Surrogate-model predictions

| Compound | Method | Remark | Work of separation W_sep [J m-2] |
|---|---|---|---|
| tetragonal Sn(100)/rhombohedral GeSb₂Te₄(0001) interface | ML-r2SCAN+rVV10 | this method failed a lab check: work of separation | 0.4 |
| orthorhombic CaAg(001)/tetragonal HgCdTe₂(100) [zincblende (110)] interface | ML-r2SCAN+rVV10 | this method failed a lab check: work of separation | 1.6 |